Estimates for ideal, clean interfaces

{"compound": "WC(101̄0)/MgTa₂O₆(100)", "method": "ML-predicted r2SCAN+rVV10", "remark": "this method failed a lab check: work of separation", "work of separation (WoS) [J/m^2]": 0.87}
{"compound": "MnIr(101)/Re(101̄1)", "method": "ML-predicted r2SCAN+rVV10", "work of separation (WoS) [J/m^2]": 4.99}
{"compound": "HfSe₂(0001)/Sr₂ZnN₂(001)", "method": "ML-predicted r2SCAN+rVV10", "work of separation (WoS) [J/m^2]": 0.61}
{"compound": "Cmcm YGe(010) on I41/amd CaCrO4(101)", "method": "ML-predicted r2SCAN+rVV10", "remark": "this method failed a lab check: work of separation", "work of separation (WoS) [J/m^2]": 2.18}
{"compound": "P4132 Mo3Al2C(110) on P41212 SiO2(100)", "method": "ML-predicted r2SCAN+rVV10", "remark": "this method failed a lab check: work of separation", "work of separation (WoS) [J/m^2]": 2.93}
{"compound": "HfTe₂(0001)/Nb₂C(100)", "method": "ML-predicted r2SCAN+rVV10", "work of separation (WoS) [J/m^2]": 1.66}
{"compound": "hexagonal Co(0001)/V₃Ge(111)", "method": "ML-predicted r2SCAN+rVV10", "work of separation (WoS) [J/m^2]": 4.26}
{"compound": "CdZnTe₂(001) [zincblende (100)]/BaO(100)", "method": "ML-predicted r2SCAN+rVV10", "work of separation (WoS) [J/m^2]": 0.68}
{"compound": "RhSi(110)/ZrAl₃(001)", "method": "ML-predicted r2SCAN+rVV10", "work of separation (WoS) [J/m^2]": 2.75}
{"compound": "Fe(100)/HfPdSn(100)", "method": "ML-predicted r2SCAN+rVV10", "remark": "this method failed a lab check: work of separation", "work of separation (WoS) [J/m^2]": 3.43}
{"compound": "TiAl(101) on Ta2O5(100) (B-type pentoxide structure)", "method": "ML-predicted r2SCAN+rVV10", "remark": "this method failed a lab check: a work of adhesion's change between two substrates", "interfacial cleavage energy [J/m^2]": 1.73}
{"compound": "Hf₅Si₃(0001)/Ti₂AlN(0001)", "method": "ML-predicted r2SCAN+rVV10", "work of separation (WoS) [J/m^2]": 4.49}
{"compound": "Li(110)/CaF₂(111)", "method": "ML-predicted r2SCAN+rVV10", "remark": "this method failed a lab check: work of separation", "work of separation (WoS) [J/m^2]": 0.56}
{"compound": "ScGe(010)/TbHg(110)", "method": "ML-predicted r2SCAN+rVV10", "work of separation (WoS) [J/m^2]": 1.88}
{"compound": "Mo₃Ge(100)/SrF₂(111)", "method": "ML-predicted r2SCAN+rVV10", "remark": "this method failed a lab check: work of separation", "work of separation (WoS) [J/m^2]": 0.71}
{"compound": "Cd(0001)/WSi₂(110) stack", "method": "ML-predicted r2SCAN+rVV10", "remark": "this method has passed no lab check, and failed one on pairs that react", "interfacial cleavage energy [J/m^2]": 1.54}